Predictions of a model fitted to DFT.

Crystal & Space group & Method & Hole effective mass m$_{p}$* [m_e] \\
\hline
C$_{8}$H$_{20}$Ni$_{2}$O$_{9}$ & C2/c & ML-r2SCAN+rVV10 & 14.2 \\